Surrogate-model predictions for known or invented materials (not first-principles results).

When MgCd3Ti4O12 (space group Im-3) is calculated with ML-HSE06, the predicted band gap is 3.55 eV.
When NaLiNp2H4Br16 (space group P-1) is calculated with ML-HSE06, the predicted band gap is 1.97 eV.
We ran ML-HSE06 on trigonal TlZnCrF₆ (space group P312, trigonal) and found that its predicted band gap is 5.29 eV.
We ran ML-HSE06 on orthorhombic NaAlCO₃ (space group Ibca, orthorhombic) and found that its predicted band gap is 5.66 eV.
We ran ML-HSE06 on hexagonal BaPd₃Si₂ (space group P6/mmm, hexagonal) and found that its predicted band gap is 0.00 eV.
When cubic Na₂CsCrH₆ (space group Fm3̄m, cubic) is calculated with ML-HSE06, the predicted band gap is 4.61 eV.
We ran ML-HSE06 on tetragonal AgSbSe₂ (space group P4/mmm, tetragonal) and found that its predicted band gap is 0.00 eV.
We ran ML-HSE06 on orthorhombic MgBeB₆ (space group Imma, orthorhombic) and found that its predicted band gap is 0.99 eV.
We ran ML-HSEsol on HfSn2O6 (space group Pnnm) and found that its predicted band gap is 3.73 eV.
We ran ML-HSE06 on monoclinic AgCo₃(PO₄)₃ (space group P2/c, monoclinic) and found that its predicted band gap is 0.93 eV.
We ran ML-GW (G0W0 from r²SCAN) on trigonal Cu₂AuScO₄ (space group P3̄m1, trigonal) and found that its predicted band gap is 1.99 eV.
When triclinic C₂₄H₂₂Cl₂In₄O₆ (space group P1̄, triclinic) is calculated with ML-HSE06, the predicted band gap is 4.06 eV.